# Learned estimates of DFT results for real and hypothetical materials

When HfPd<sub>4</sub>Al<sub>3</sub> (R-3m) is calculated with ML-DFT-r2SCAN, the interband ε2 (1.5 eV) is 16.5.
When Ba<sub>3</sub>Ga<sub>2</sub>PtAu<sub>3</sub> (P6<sub>3</sub>/mmc) is calculated with ML-DFT-r2SCAN, the states at the Fermi level is 0.571 per eV per atom.
We ran ML-DFT-r2SCAN on Pd<sub>2</sub>ZnAg<sub>2</sub> (Imma) and found that its density is 10.5 g/cm³.
We ran ML-DFT-r2SCAN on BaFe<sub>6</sub>Ga<sub>6</sub> (Immm) and found that its elastic constant (C11) is 201 GPa.
We ran ML-DFT-r2SCAN on Ag<sub>8</sub>VS<sub>6</sub> (Pmn2<sub>1</sub>) and found that its rms Fermi velocity is 1.53 ×10⁵ m/s.
When Ba<sub>4</sub>Ti<sub>2</sub>Fe<sub>4</sub>O<sub>3</sub>F<sub>17</sub> (P1) is calculated with ML-r2SCAN+U+rVV10, the volume is 13.8 Å³ per atom.
When HfCu7Al5 (Imm2) is calculated with ML-DFT-r2SCAN, the wavelength (dip in reflectance) is 494 nm.
When Lu<sub>2</sub>O<sub>3</sub>(01-11) (P-3m1) (from the bulk band edges) is calculated with ML-DFT-r2SCAN, the electron affinity is 1.27 eV.
When monoclinic As<sub>2</sub>Se<sub>3</sub>(010)/hexagonal AlN(10-10), lattice match 2 is calculated with ML-r2SCAN+rVV10, the interface dipole is 0.29 eV.
When Au<sub>5</sub>O(BO<sub>3</sub>) (C2/c) is calculated with ML-r2SCAN shifted to the HSE06 gap, the direct absorption at 589 nm is 7.1 per μm.
When Ir<sub>2</sub>S<sub>3</sub> (P-31c) (evaluated at temperature T = 300 K) is calculated with ML-DFT-r2SCAN, the median speed (heat carriers) is 2.73 km/s.
We ran ML-r2SCAN with spin–orbit coupling on Ba<sub>2</sub>Ra<sub>4</sub>Th<sub>3</sub>Tl<sub>3</sub>O<sub>15</sub> (P1) and found that its conduction spin splitting coefficient α is 0.1399 eV Å.
When SrGe<sub>2</sub>P<sub>2</sub> (Cmc2<sub>1</sub>) is calculated with ML-DFT-r2SCAN, the hole polaron mass is 0.44 m_e.
We ran ML-DFT-r2SCAN on ScRhInAl<sub>4</sub> (P4/mmm) and found that its daylight through a 10 nm film is 24.0 %.
We ran ML-DFT-r2SCAN on VW<sub>4</sub>Pu<sub>3</sub> (I4/mcm) and found that its least unscreened plasma energy over polarisations is 1.86 eV.
We ran ML-DFT-r2SCAN on AlZr<sub>3</sub>Co<sub>8</sub> (R3m) and found that its highest plasma frequency is 2.51 eV.